Calculated results with some random noise added

[approximate hybrid DFT (HSE06)] monoclinic HfO2, substitutional magnesium on the hafnium site complexed with substitutional silicon on the hafnium site (Mg_Hf–Si_Hf) (remark: the host may rearrange around Mg_Hf–Si_Hf(0)): transition level ε(0/−2) measured down from the CBM = 3.91 eV
[approximate hybrid DFT (HSE06)] zincblende SiC, substitutional boron on the silicon site complexed with a carbon monovacancy (B_Si–V_C): binding energy Eb (energy cost of separating the pair) for Fermi energy at the valence band edge = 1.98 eV